# Approximate values from a learned model (not first-principles results)

formula; space group; method; result
orthorhombic TaCr₂Sn₈Mo₇; Cmm2; ML-DFT (r2SCAN); Poisson's ratio (μ) 0.264
cubic ZnCr₄CuTe₆S₂; F4̄3m; ML-r2SCAN+rVV10; imaginary part of the dielectric constant due to interband transitions at 2 eV 8.1
alluaudite-like Na₃In₂(PO₄)₃; -; ML-r2SCAN + spin-orbit coupling; spin splitting ΔE_VB 0.00 meV
Cs12Ba4CeFe6S21; P-1; ML-r2SCAN+rVV10 shifted to the HSE06 gap; lowest photon energy with direct absorption coefficient α_dir ≥ 1 μm⁻¹ 2.14 eV